Formula  Functional  Specific interfacial energy [J/m2]
interface between TaSn2 and AlN(0001)  ML-r²SCAN  2.02
interface between Ba and ZnS(001)  ML-r²SCAN  -4.17
LaNi3 on Si(001), with segregated Ba  ML-r²SCAN  -0.74
interface between Ta2Si and Ga2AsSb(001)  ML-r²SCAN  1.29
interface between RhGa and ZnS(110)  ML-r²SCAN  1.27
interface between MnB and GaN(0001)  ML-r²SCAN  3.19
TaCr2 on InAlAs2(110)  ML-r²SCAN  1.14
interface between BePd and BP(001)  ML-r²SCAN  1.19
HfN on SiGe(110)  ML-r²SCAN  1.41
interface between ZrIr3 and Ge(001)  ML-r²SCAN  0.59
interface between PdGa and GaN(0001)  ML-r²SCAN  1.61
interface between Cr and Si(001), with Au segregation  ML-r²SCAN  1.04
interface between TiAl3 and InGaAs2(001)  ML-r²SCAN  0.86
interface between RuO2 and CdSe(000-1)  ML-r²SCAN  0.16
La2Ni3 on AlGaN2(0001)  ML-r²SCAN  0.30
interface between Ca5Si3 and AlGaN2(0001)  ML-r²SCAN  0.84
TiNi2Ga on AlGaN2(0001)  ML-r²SCAN  1.25
interface between CaGe and ZnSe(001)  ML-r²SCAN  -1.31
Nb3Ir on AlN(10-10)  ML-r²SCAN  2.45
interface between Y3Ge5 and 3C-SiC(110)  ML-r²SCAN  1.86
interface between ScRe2 and GaN(000-1)  ML-r²SCAN  0.06
CoGa3 on Ge(110)  ML-r²SCAN  0.83
interface between V3Si and 4H-SiC(000-1)  ML-r²SCAN  1.97
Ti2N on Ge(111)  ML-r²SCAN  1.03